Crystal & Functional & Remark & Work of separation W$_{sep}$ [J/m^2] \\
\hline
Cmcm CaAg (001) grown on Cccm SrGa$_{2}$Te$_{4}$ (110), lattice match 2 & ML-r²SCAN+rVV10 & this method failed a lab check & 1.36 \\
Pm-3m TbHg (100) grown on I-42d CuInS$_{2}$ (110) & ML-r²SCAN+rVV10 & this method failed a lab check & 2.82 \\
Cmcm Pd$_{3}$Te$_{2}$ (021) grown on P-3m1 Mg$_{3}$Sb$_{2}$ (10-11) & ML-r²SCAN+rVV10 & this method failed a lab check & 1.21 \\
P6$_{2}$22 NbGe$_{2}$ (10-10) grown on P3$_{2}$21 SiO$_{2}$ (01-11) & ML-r²SCAN+rVV10 & this method failed a lab check & 1.68 \\
Pnma SrGd2O4(100) on P63/mmc InGaO3(11-20) & ML-r²SCAN+rVV10 & this method failed a lab check & 1.54 \\
Pbcn W$_{2}$C (010) grown on P2$_{1}$/c HfO$_{2}$ (111) & ML-r²SCAN+rVV10 & this method failed a lab check & 2.51 \\
P-62m Pt$_{2}$Ge (10-10) grown on Pm-3m Mg$_{3}$NF$_{3}$ (100) & ML-r²SCAN+rVV10 & this method failed a lab check & 1.32 \\
F-43m SiC (111)B grown on Fm-3m Ba$_{2}$MgWO$_{6}$ (111) & ML-r²SCAN+rVV10 & this method failed a lab check & 2.18 \\
Pm-3m RbCaF$_{3}$ (110) grown on P4$_{2}$/mnm RuO$_{2}$ (100) & ML-r²SCAN+rVV10 & this method failed a lab check & 1.28 \\
Fm-3m CaF2(110) on C2/c Ta2O5(100) & ML-r²SCAN+rVV10 & this method failed a lab check & 0.90 \\
I4/mmm TiAl$_{3}$ (001) grown on I4/mcm Ni$_{2}$B (101) & ML-r²SCAN+rVV10 & this method failed a lab check & 4.57 \\
F-43m NbFeSb(110) on P63mc AlAs(11-20) & ML-r²SCAN+rVV10 & this method failed a lab check & 2.15 \\
P-43m Cu$_{3}$TaS$_{4}$ (100) grown on Pnma MoO$_{3}$ (100) & ML-r²SCAN+rVV10 & this method failed a lab check & 0.53 \\
Fm-3m LiF (100) grown on P-3m1 ZrTe$_{2}$ (0001) & ML-r²SCAN+rVV10 & this method failed a lab check & 0.25 \\
P4$_{2}$/mnm MgF$_{2}$ (110) grown on Cmce BaSiN$_{2}$ (010) & ML-r²SCAN+rVV10 & this method failed a lab check & 0.35 \\
Pm-3m ScPd3(110) on Pnma MoO3(100) & ML-r²SCAN+rVV10 & this method failed a lab check & 1.86 \\
Pm-3m ScPt(110) on P4/mmm SrNb4O6(001) & ML-r²SCAN+rVV10 & this method failed a lab check & 1.80 \\
P6$_{3}$/mmc Ta$_{2}$GaC (0001) grown on Fm-3m MgO (100) & ML-r²SCAN+rVV10 & this method failed a lab check & 0.92 \\
I4/mmm K$_{2}$MgH$_{4}$ (001) grown on Pm-3m CsPbBr$_{3}$ (100) & ML-r²SCAN+rVV10 & this method failed a lab check & 0.46 \\
Fm-3m ThGe (100) grown on P4$_{2}$/mnm MgSb$_{2}$O$_{6}$ (001) & ML-r²SCAN+rVV10 & this method failed a lab check & 3.40 \\
F-43m ZnSe (100) grown on Pnma TlF$_{3}$ (010) & ML-r²SCAN+rVV10 & this method failed a lab check & 1.31 \\
Ia-3 Sc2O3(100) on P-3m1 Er2O2Se(0001) & ML-r²SCAN+rVV10 & this method failed a lab check & 1.52 \\
Fm-3m NaBr (100) grown on R3m MoS$_{2}$ (0001) & ML-r²SCAN+rVV10 & this method failed a lab check & 0.24 \\
Fm-3m DyH$_{2}$ (110) grown on Fm-3m NaI (110) & ML-r²SCAN+rVV10 & this method failed a lab check & 0.57 \\
P4/nmm ThOSe (001) grown on P4$_{2}$/mnm GeO$_{2}$ (110) & ML-r²SCAN+rVV10 & this method failed a lab check & 0.44 \\
Fddd TiSi$_{2}$ (111) grown on Pca2$_{1}$ CoAsS (120) & ML-r²SCAN+rVV10 & this method failed a lab check & 1.67 \\
R32 Ni3Se2(10-11) on P21/c ZrO2(11-1) & ML-r²SCAN+rVV10 & this method failed a lab check & 0.68 \\
Imma SiB$_{3}$ (110) grown on Fdd2 Sr$_{3}$P$_{4}$ (010) & ML-r²SCAN+rVV10 & this method failed a lab check & 1.70 \\
P-31m Ta$_{2}$N (10-10) grown on P6$_{3}$/m AcCl$_{3}$ (10-10) & ML-r²SCAN+rVV10 & this method failed a lab check & 0.90 \\
I4/mmm Rb$_{2}$HgO$_{2}$ (001) grown on F-43m AlAs (110) & ML-r²SCAN+rVV10 & this method failed a lab check & 0.19 \\
Im-3m Mo (100) grown on Pnma Sb$_{2}$S$_{3}$ (100) & ML-r²SCAN+rVV10 & this method failed a lab check & 3.14 \\
P6$_{3}$/mmc Ti$_{3}$Al (10-10) grown on I-42d AgAlSe$_{2}$ (101) & ML-r²SCAN+rVV10 & this method failed a lab check & 2.22 \\